Surrogate-model predictions

formula  space group  case  theory  result
4H-silicon carbide  -  pair made of B substituting for C and Sr substituting for C  estimated HSE06  E_bind (B_C^{1+} + Sr_C^{2+} -> (B_C-Sr_C)^{3+}, energy cost of separating the pair) 1.84 eV
alpha-calcium fluoride  -  pair made of Mg substituting for Ca and Na substituting for Ca  surrogate HSE06  E_bind (neutral pair from neutral constituents, energy cost of separating the pair) 0.42 eV
ferroelectric orthorhombic hafnium oxide  -  pair made of C substituting for Hf and F substituting for O  ML-estimated HSE06  E_bind (neutral pair from neutral constituents, energy cost of separating the pair) 2.2 eV
wurtzite AlN  P63mc  Nb on Al's site next to interstitial N  surrogate HSE06  E_bind (Nb_Al^{0} + N_i^{3-} -> (Nb_Al-N_i)^{3-}, energy cost of separating the pair) 1.74 eV
monoclinic gallium oxide  -  pair made of antisite Ga on the O sublattice and Ge substituting for Ga  ML-HSE06  E_bind (Ga_O^{1-} + Ge_Ga^{1+} -> (Ga_O-Ge_Ga)^{0}, energy cost of separating the pair) 1.19 eV
germanium  -  pair made of substitutional S and substitutional Zn  ML-estimated HSE06  E_bind (S_Ge^{2+} + Zn_Ge^{2-} -> (S_Ge-Zn_Ge)^{0}, energy cost of separating the pair) 1.73 eV
zinc-blende ZnS  -  pair made of Ag substituting for Zn and Ga substituting for Zn  ML-HSE06  E_bind (Ag_Zn^{1-} + Ga_Zn^{1+} -> (Ag_Zn-Ga_Zn)^{0}, energy cost of separating the pair) 0.52 eV
C  Fd-3m  Fe on C's site next to Si on C's site  ML-predicted HSE06  E_bind (Fe_C^{1+} + Si_C^{0} -> (Fe_C-Si_C)^{1+}, energy cost of separating the pair) -0.63 eV
α-quartz silica  -  pair made of Mg substituting for Si and a native Si interstitial  ML-estimated HSE06  E_bind (Mg_Si^{1-} + Si_i^{2+} -> (Mg_Si-Si_i)^{1+}, energy cost of separating the pair) 5.35 eV
magnesium oxide  -  pair made of Ag substituting for Mg and B substituting for Mg  ML-estimated HSE06  E_bind (Ag_Mg^{1-} + B_Mg^{1-} -> (Ag_Mg-B_Mg)^{2-}, energy cost of separating the pair) 0.37 eV
wurtzite ZnO  P63mc  C on O's site next to a vacancy of Zn  ML-predicted HSE06  E_bind (C_O^{2+} + V_Zn^{1+} -> (C_O-V_Zn)^{3+}, energy cost of separating the pair) 5.97 eV
rutile (titanium dioxide)  -  pair made of Sc substituting for Ti and a vacancy on the Ti sublattice  ML-HSE06  E_bind (Fermi energy at mid-gap, energy cost of separating the pair) -0.29 eV
silicon  -  pair made of substitutional S and Mn in an interstitial position  ML-predicted HSE06  E_bind (neutral pair from neutral constituents, energy cost of separating the pair) 1.5 eV
gallium arsenide  -  pair made of Na substituting for Ga and Y substituting for Ga  ML-estimated HSE06  E_bind (Fermi energy at mid-gap, energy cost of separating the pair) -0.02 eV
h-BN  P63/mmc  Al on B's site next to Nb on B's site  surrogate HSE06  E_bind (Fermi energy at the valence band edge, energy cost of separating the pair) 0.42 eV
ceria (CeO2)  #225  pair made of La substituting for Ce and Zr substituting for Ce  estimated HSE06  E_bind (neutral pair from neutral constituents, energy cost of separating the pair) 0.56 eV
α-alumina  -  pair made of C substituting for O and a vacancy on the Al sublattice  surrogate HSE06  E_bind (neutral pair from neutral constituents, energy cost of separating the pair) 7.72 eV
β-Si3N4  P63/m  C on N's site next to Nb on Si's site  ML-predicted HSE06  E_bind (neutral pair from neutral constituents, energy cost of separating the pair) 2.36 eV
bixbyite indium oxide  -  pair made of N substituting for O and Nb substituting for In  estimated HSE06  E_bind (N_O^{3+} + Nb_In^{2+} -> (N_O-Nb_In)^{5+}, energy cost of separating the pair) -1.61 eV
hafnium silicate  #141  pair made of In substituting for Hf and Ta substituting for Si  ML-predicted HSE06  E_bind (neutral pair from neutral constituents, energy cost of separating the pair) 5.66 eV
zinc-blende Si0.5Ge0.5  -  pair made of P substituting for Si and Cu in an interstitial position, alloy in an ordered configuration  surrogate HSE06  E_bind (neutral pair from neutral constituents, energy cost of separating the pair) 0.76 eV
2H-tungsten diselenide  #194  pair made of Si substituting for W and Co in an interstitial position  ML-predicted HSE06  E_bind (Fermi energy at the conduction band edge, energy cost of separating the pair) 1.02 eV
ordered Hf0.5Zr0.5O2  #7  pair made of La substituting for Zr and Li substituting for Zr, alloy in an ordered configuration  ML-HSE06  E_bind (La_Zr^{1-} + Li_Zr^{3-} -> (La_Zr-Li_Zr)^{4-}, energy cost of separating the pair) -0.18 eV
zirconium silicate  #141  pair made of B substituting for Zr and Ba substituting for Si  surrogate HSE06  E_bind (neutral pair from neutral constituents, energy cost of separating the pair) 2.96 eV